# Learned estimates of DFT results for known or invented materials (not first-principles results)

Sr$_2$MoSe$_4$O$_2$ [No. 88] / ML-hybrid DFT (HSE06) / electronic permittivity: 6.6
ZnC$_2$O$_2$N$_2$H$_6$I$_2$ [No. 14] / ML-hybrid DFT (HSE06) / electronic permittivity: 2.9
CsGaTe$_2$O$_7$ [No. 40] / ML-hybrid DFT (HSE06) / electronic permittivity: 3.6
Ca$_3$Ga$_2$As$_2$S$_2$ [No. 166] / ML-DFT (r2SCAN) / electronic permittivity by r2SCAN: 7.9
K$_2$HgCu(NO$_2$)$_6$ [No. 69] / ML-hybrid DFT (HSE06) / electronic permittivity: 2.7
Sr$_3$CaY$_6$Bi$_2$Se$_{16}$ [No. 11] / ML-hybrid DFT (HSE06) / electronic permittivity: 6.9
Al$_3$In$_2$TeAsSe$_5$ [No. 123] / ML-hybrid DFT (HSE06) / electronic permittivity: 7.1
Ba$_2$Ti$_2$Cu$_2$AsW$_2$O$_{16}$ [No. 9] / ML-hybrid DFT (HSE06) / electronic permittivity: 4.8